ML-r2SCAN+rVV10 predicts that LaH2I (space group R-3m, No. 166) has an electron band mass of 1.72 mₑ.
ML-r²SCAN predicts that an Au3Pt/amorphous ZrO2 stack (remark: a learned potential made the glass; this method failed a lab check) has an effective metal work function of 4.97 eV.
ML-r²SCAN gives Co2PtSb (space group I-4m2) a modulus of rigidity (G) of 50 GPa.
ML-r2SCAN+rVV10 gives Ga2PSe (space group P4/mmm) a modulus of rigidity (G) of 52 GPa.
ML-r2SCAN+rVV10 with HSE06 band edges gives the Cu(100) [Fm-3m]/InAs(110) [F-43m] interface (remark: this method failed a lab check) an n-type Schottky barrier of -0.37 eV.
ML-r2SCAN+U and HSE06 gives SrCuF4 (space group Cmc21, No. 36) a clamped-ion dielectric permittivity ε(∞) of 2.32.
ML-r²SCAN predicts that Ge in Cu at 900 K has a Gibbs energy of GB segregation of -0.37 eV.
ML-HSE06 gives a (010)-oriented Co3SbP2Se3 surface (space group Pbca, No. 61) (from the bulk band edges) an IP of 5.35 eV.
ML-r²SCAN predicts that Mn2AuTe6 (space group P-43n, No. 218) has an intrinsic resistivity at 300 K of 97 uOhm cm.
ML-r²SCAN gives Co72Mo13Si15 glass (remark: a learned potential made the glass) an E_form of 0.03 eV atom⁻¹.
ML-r²SCAN predicts that a BePt/amorphous HfO2 stack (remark: a learned potential made the glass; this method failed a lab check) has an effective metal work function of 4.11 eV.
ML-HSE06 gives a (100)-oriented Ca2GaGeP surface (space group P21/m, No. 11) (from the bulk band edges) an IP of 3.14 eV.
ML-HSE06 gives a (001)-oriented KAcPdO3 surface (space group C2, No. 5) (from the bulk band edges) an IP of 3.27 eV.
ML-r2SCAN and r2SCAN+rVV10 gives Mg4Sc3Zn4Cu3Se5S9 (space group C2/c, No. 15) a clamped-ion dielectric permittivity ε(∞) of 7.00.
ML-r²SCAN gives Ba2Sr(BO3)2 (space group C2/c, No. 15) an effective mass of a hole (m*h) of 3.15 mₑ.
ML-r2SCAN+rVV10 with HSE06 band edges predicts that I4/mmm Pr2O2Te(103) on P-1 HfZrO4(101) [baddeleyite (-101)] (remark: 4f levels left out) has a barrier height for holes going from Pr2O2Te to HfZrO4 of 2.81 eV.
ML-r²SCAN gives a Zn3Os/amorphous HfSiO4 stack (remark: a learned potential made the glass; this method failed a lab check) an effective metal work function of 4.04 eV.
ML-r2SCAN+rVV10 gives amorphous Sn21Si39Te40 (remark: a learned potential made the glass) a density ρ of 4.74 g cm⁻³.
ML-r2SCAN+rVV10 predicts that (NH4)2HPO4 (space group P21/c) has an electron band mass of 0.54 mₑ.
ML-r²SCAN gives K4CrMoO8 (space group P21, No. 4) (temperature: 300) an isotopically pure average lattice thermal conductivity at 300 K (r2SCAN, BTE) of 0.53 W/mK.
ML-r2SCAN+rVV10 with HSE06 band edges gives a Cr-on-In substitution in ordered InAs0.5P0.5 (space group P-4m2, No. 115) (in the growth that favours it most) (remark: further charges may be stable) an energy of defect formation with the Fermi level at the gap centre of 1.57 eV.
ML-r2SCAN+rVV10 with HSE06 band edges predicts that Pa-3 SrN2O6(110) on Pm-3m BaSnO3(110) has a barrier height for holes going from SrN2O6 to BaSnO3 of -1.53 eV.
ML-HSE06 gives a (021)-oriented Pb2Nb2O7 surface (space group C2/m, No. 12) (from the bulk band edges) an IP of 7.00 eV.
ML-HSE06 + SOC predicts that the InAs/In0.3125Al0.6875As0.75Sb0.25 heterojunction (substrate: InAs(110)) (remark: this method failed a lab check) has a barrier height for electrons going from InAs to In0.3125Al0.6875As0.75Sb0.25 of 0.76 eV.